crystal; symmetry; functional; remark; result
Mg8Al4Ni2Ge3Ir; P21, No. 4; ML-r2SCAN; -; formation energy -0.3 eV per atom
titanium aluminide (110)/SiC2N4(111); -; ML-r2SCAN+rVV10 with HSE06 band edges; this method failed a lab check; electron barrier height 2.4 eV